Estimated by a model fitted to DFT

- AlN, interstitial Sb diffusion, q=+3: ML-estimated DFT-r2SCAN migration barrier 1.94 eV
- Si, Ni_i-Ni_i associate: surrogate DFT-HSE06 binding energy for Ni_i^0 + Ni_i^0 ⇌ (Ni_i-Ni_i)^0 (energy cost of separating the pair) 0.12 eV
- 4H-SiC, Ti_C-P_Si associate: estimated DFT-HSE06 binding energy for P_Si^+ + Ti_C^- ⇌ (P_Si-Ti_C)^0 (energy cost of separating the pair) 1.5 eV
- monoclinic ZrO2, Cr_i-N_O associate: ML-DFT-HSE06 binding energy for N_O^- + Cr_i^3+ ⇌ (N_O-Cr_i)^2+ (energy cost of separating the pair) 1.46 eV